Learned estimates of DFT results

crystal	symmetry	functional	result
trigonal Cs3PbMn2Cl9	P-3m1	ML-r²SCAN+U and r²SCAN+U+rVV10	electronic permittivity 3.2
orthorhombic dibarium titanate	Pnma	ML-DFT-HSE06	electronic permittivity 3.5
monoclinic Cs6Ge2O7	P21/c	ML-DFT-r2SCAN	electronic permittivity 2.9
Ba2ZnSbN	P21/m	ML-r²SCAN and r²SCAN+rVV10	electronic permittivity 9
monoclinic SiBr2I2	P21/c	ML-DFT-r2SCAN	electronic permittivity by r2SCAN 3.3
Dy2NiReO6	P-1	ML-r²SCAN+U and HSE06	electronic permittivity 4.9
rhombohedral Rb2SrNbO3F3	R3m	ML-DFT-r2SCAN	electronic permittivity by r2SCAN 2.7
AgNbO2(O2)	Pc	ML-DFT-HSE06	electronic permittivity 7.6
trigonal CsK2Yb(AsO4)2	P-3m1	ML-DFT-HSE06	electronic permittivity 2.7
orthorhombic AgCuGaBS4	P2221	ML-DFT-HSE06	electronic permittivity 6.3
orthorhombic Er9Bi5B10O36	Pmna	ML-DFT-HSE06	electronic permittivity 3.8
orthorhombic FrCeCuS3	Cmcm	ML-DFT-HSE06	electronic permittivity 5.8
hexagonal Ce(GeO3)F	P-62c	ML-r²SCAN+U and HSE06	electronic permittivity 3.2
Cd2B2Se3S	Pmn21	ML-HSEsol	electronic permittivity 6.7
SrErF5	P21/c	ML-DFT-r2SCAN	electronic permittivity by r2SCAN 2.4
Hf2Fe3Ge4F23	P212121	ML-DFT-HSE06	electronic permittivity 2.4
monoclinic Y2Th2O7	P21	ML-DFT-r2SCAN	electronic permittivity 4.2
Li2ZnCdAg2Pb2S8	P1	ML-DFT-HSE06	electronic permittivity 6.2
monoclinic Pb4Si3TiO12	C2	ML-r²SCANh	electronic permittivity 4.2
rhombohedral SrZn3(CO3)4	R32	ML-DFT-HSE06	electronic permittivity 2.9
tetragonal Zn2InPN4	I-4	ML-DFT-r2SCAN	electronic permittivity 5.6
LiBiS2	R-3m	ML-DFT-r2SCAN	electronic permittivity 9
orthorhombic KBaAsS4	Pnma	ML-r²SCAN and r²SCAN+rVV10	electronic permittivity 4.2
rhombohedral FePO3	R-3	ML-DFT-HSE06	electronic permittivity 3.2